Estimates for ideal, clean interfaces

formula	functional	remark	result
ZrMo2O8(20-1) [C2/c] grown on Si3N4(0001) [P63/m]	estimated r2SCAN+rVV10	-	separation work 2.8 J/m²
ScAl3(111) [Pm-3m] grown on Ti3AlN(111) [Pm-3m]	estimated r2SCAN+rVV10	-	separation work 3.5 J/m²
FeNi3(111) [Pm-3m] grown on AlF3(10-11) [R-3c]	estimated r2SCAN+rVV10	this method failed a lab check: work of separation	separation work 1 J/m²
Be(0001) on Li2SiO3(100) (lithium metasilicate structure)	estimated r2SCAN+rVV10	this method failed a lab check: a work of adhesion's change between two substrates	ideal work of separation (W_sep) 0.5 J/m²
ThN(100) [Fm-3m] grown on Ag2BaSnSe4(001) [I222]	estimated r2SCAN+rVV10	this method failed a lab check: work of separation	separation work 1.6 J/m²
W(110) [Im-3m] grown on As(0001) [R-3m]	estimated r2SCAN+rVV10	-	separation work 2.3 J/m²
Fm-3m VH2(111) on Pm-3m Ti3AlC(111)	estimated r2SCAN+rVV10	-	separation work 3.9 J/m²
Pnma CaSnO3(010) on Fm-3m BaO(100)	estimated r2SCAN+rVV10	-	separation work 2.6 J/m²
PtGe(011) [Pnma] grown on VN(100) [Fm-3m]	estimated r2SCAN+rVV10	-	separation work 1.4 J/m²
ScTaO4(110) [P2/c] grown on LiOH(001) [P4/nmm]	estimated r2SCAN+rVV10	-	separation work 0.5 J/m²
Ti5Al2C3(0001) [R-3m] grown on Y5Si3(0001) [P63/mcm]	estimated r2SCAN+rVV10	-	separation work 3 J/m²
CaWO4(001) [I41/a] grown on CaTiO3(001) [Pnma]	estimated r2SCAN+rVV10	-	separation work 1 J/m²
YSi2(11-20) [P6/mmm] grown on BaS3(100) [P-421m]	estimated r2SCAN+rVV10	this method failed a lab check: work of separation	separation work 1.6 J/m²
ErMg(110) [Pm-3m] grown on Sc2C(0001) [P-3m1]	estimated r2SCAN+rVV10	-	separation work 2.2 J/m²
Pd7Se2(10-1) [P21/c] grown on Zr3Ge(100) [P42/n]	estimated r2SCAN+rVV10	-	separation work 4.3 J/m²
P63/mmc C(0001) on C2/m Zn2V2O7(110)	estimated r2SCAN+rVV10	this method failed a lab check: work of separation	separation work 0.3 J/m²
HfW2(100) [Fd-3m] grown on Ta(100) [Im-3m]	estimated r2SCAN+rVV10	-	separation work 5.6 J/m²
Na(100) [Im-3m] grown on BaMoO3(111) [Pm-3m]	estimated r2SCAN+rVV10	-	separation work 1.1 J/m²
PdCoO2(01-12) [R-3m] grown on CuGaS2(110) [I-42d]	estimated r2SCAN+rVV10	this method failed a lab check: work of separation	separation work 0.9 J/m²
Nb3S4(10-10) [P63/m] grown on V5Si3(101) [I4/mcm]	estimated r2SCAN+rVV10	-	separation work 2.6 J/m²
Nb2C(100) [Pnma] grown on TiAl3(112) [I4/mmm]	estimated r2SCAN+rVV10	-	separation work 3.3 J/m²
GdScO3(100) [Pnma] grown on Rb2S(110) [Fm-3m]	estimated r2SCAN+rVV10	-	separation work 0.9 J/m²
Mo(110) on a WO3(001) substrate	estimated r2SCAN+rVV10	this method failed a lab check: a work of adhesion's change between two substrates	ideal work of separation (W_sep) 2 J/m²
P21/c MoO2(100) on P63/mmc AgCoO2(0001)	estimated r2SCAN+rVV10	this method failed a lab check: work of separation	separation work 1.3 J/m²
Ir(111) [Fm-3m] grown on Ca4P2O(101) [I4/mmm]	estimated r2SCAN+rVV10	this method failed a lab check: work of separation	separation work 2.3 J/m²
YPtSb(110) [F-43m] grown on AlAs(110) [F-43m]	estimated r2SCAN+rVV10	-	separation work 1.2 J/m²
ErSb(100) [Fm-3m] grown on SrMg2Bi2(0001) [P-3m1]	estimated r2SCAN+rVV10	this method failed a lab check: work of separation	separation work 0.8 J/m²
PbSe(100) [Fm-3m] grown on ZnAl2Te4(100) [I-4]	estimated r2SCAN+rVV10	-	separation work 0.2 J/m²
NiAl(110) [Pm-3m] grown on BaHfN2(001) [P4/nmm]	estimated r2SCAN+rVV10	this method failed a lab check: work of separation	separation work 1.1 J/m²
Au(100) [Fm-3m] grown on Mo3Si(110) [Pm-3n]	estimated r2SCAN+rVV10	-	separation work 3.6 J/m²
IrGe(001) [Pnma] grown on Fe3Al(100) [Fm-3m]	estimated r2SCAN+rVV10	-	separation work 3.7 J/m²
Ir(111) on a Ta2O5(100) substrate	estimated r2SCAN+rVV10	this method failed a lab check: a work of adhesion's change between two substrates	ideal work of separation (W_sep) 1.1 J/m²